ML estimates for materials that may not exist (not calculations):

Task: estimate the ML-r²SCAN result for LaCu2 on ZnS(110).
Answer: interfacial energy -1.68 J/m²

Q: What does ML-r²SCAN give for Ti3Rh5 on InGaP2(110)?
A: The interfacial energy is 0.44 J/m².

Q: What does ML-r²SCAN give for VB2 on AlGaN2(000-1)?
A: The interfacial energy is 1.48 J/m².

Task: estimate the ML-r²SCAN result for erbium antimonide in contact with α-Ga₂O₃(0001).
Answer: interfacial energy -3.31 J/m²

Q: What does ML-r²SCAN give for Pd3Pb on Si(110)?
A: The interfacial energy is -0.68 J/m².

Q: What does ML-r²SCAN give for Hf₅Sn₃ in contact with c-BN(001)?
A: The interfacial energy is 2.83 J/m².

Q: What does ML-r²SCAN give for ZrIr₂ in contact with aluminum nitride (0001)?
A: The interfacial energy is 1.97 J/m².

Q: What does ML-r²SCAN give for Pt2Te3 on 6H-SiC(0001)?
A: The interfacial energy is 0.87 J/m².

Q: What does ML-r²SCAN give for TiIr3 on CdSe(10-10)?
A: The interfacial energy is 1.10 J/m².

Task: estimate the ML-r²SCAN result for TiOs in contact with 6H-SiC(0001̄).
Answer: interfacial energy 2.57 J/m²

Q: What does ML-r²SCAN give for FeCo₂Si in contact with zinc oxide (0001)?
A: The interfacial energy is 2.39 J/m².

Q: What does ML-r²SCAN give for ZrRuSi in contact with 6H-SiC(0001̄)?
A: The interfacial energy is 1.71 J/m².

Q: What does ML-r²SCAN give for lanthanum dicarbide in contact with aluminum antimonide (001)?
A: The interfacial energy is -0.19 J/m².

Task: estimate the ML-r²SCAN result for niobium-germanium in contact with indium arsenide (110).
Answer: interfacial energy 0.57 J/m²

Q: What does ML-r²SCAN give for NbIr in contact with gallium antimonide (001)?
A: The interfacial energy is 0.92 J/m².

Task: estimate the ML-r²SCAN result for α-FeSi₂ in contact with InAlP₂(110).
Answer: interfacial energy 1.76 J/m²

Q: What does ML-r²SCAN give for Ni₃Sn₄ in contact with β-Ga₂O₃(001)?
A: The interfacial energy is 1.37 J/m².

Q: What does ML-r²SCAN give for TaPd₃ in contact with cadmium selenide (0001)?
A: The interfacial energy is 0.79 J/m².

Task: estimate the ML-r²SCAN result for LuSi on ZnO(000-1).
Answer: interfacial energy -5.40 J/m²

Task: estimate the ML-r²SCAN result for CaPb3 on SiGe(110).
Answer: interfacial energy 0.48 J/m²

Task: estimate the ML-r²SCAN result for niobium in contact with H-terminated diamond(110).
Answer: interfacial energy 1.40 J/m²

Task: estimate the ML-r²SCAN result for pentatungsten trisilicide in contact with silicon(001), with segregated P.
Answer: interfacial energy 1.36 J/m²

Q: What does ML-r²SCAN give for trivanadium silicide in contact with InAlAs₂(110)?
A: The interfacial energy is 1.10 J/m².

Q: What does ML-r²SCAN give for cobalt monosilicide in contact with cadmium selenide (0001̄)?
A: The interfacial energy is 1.86 J/m².